# Neural-network predictions (not first-principles results)

In4Mg3Sn [No. 12] / ML-r²SCAN / R(650 nm): 85.8 %
CaCuTb [No. 189] / ML-r²SCAN / R(650 nm): 62.1 %
Ag6Cr2Mg3RuY12 [No. 129] / ML-r²SCAN / R(650 nm): 51.3 %
Al2Mo3 [No. 136] / ML-r²SCAN / R(650 nm): 54.5 %
AgIn3La12 [No. 123] / ML-r²SCAN / R(650 nm): 68.6 %
At5Ca3La6 [No. 12] / ML-r²SCAN+rVV10 / R(650 nm): 48.0 %
CaLa2Ni2 [P4/mbm] / ML-r²SCAN / R(650 nm): 59.7 %
Ni2Pd6SnTe9 [No. 164] / ML-r²SCAN+rVV10 / R(650 nm): 65.5 %
YPdSi [P-62m] / ML-r²SCAN / R(650 nm): 44.5 %
La6S2Se6Ta [No. 8] / ML-r²SCAN+rVV10 / R(650 nm): 25.7 %
SnTaW4 [No. 139] / ML-r²SCAN / R(650 nm): 55.5 %
Mg2PPd2Pt4 [No. 139] / ML-r²SCAN / R(650 nm): 59.5 %
GaPt3Sr3 [No. 12] / ML-r²SCAN / R(650 nm): 47.0 %
BaBi2Ni2 [No. 129] / ML-r²SCAN+rVV10 / R(650 nm): 44.4 %
CuMnV2 [No. 123] / ML-r²SCAN / R(650 nm): 52.5 %
Ag2Sc [No. 194] / ML-r²SCAN / R(650 nm): 56.5 %
Al2GaRuV2Y3 [No. 38] / ML-r²SCAN / R(650 nm): 51.9 %
As2GaLa5 [No. 140] / ML-r²SCAN / R(650 nm): 52.3 %
AlRuY4 [No. 15] / ML-r²SCAN / R(650 nm): 51.5 %
CaLiPd2 [No. 166] / ML-r²SCAN / R(650 nm): 57.5 %
Cu8LaPd4 [No. 2] / ML-r²SCAN / R(650 nm): 59.1 %
In2Mg6Ni [No. 189] / ML-r²SCAN / R(650 nm): 75.6 %
Ge4TaZr [No. 12] / ML-r²SCAN / R(650 nm): 55.4 %
CaIrAu2Ga2 [Pmma] / ML-r²SCAN / R(650 nm): 58.6 %